* Th6N5F (Cmce): ML-DFT-r2SCAN ε″ (interband, 1 eV) 33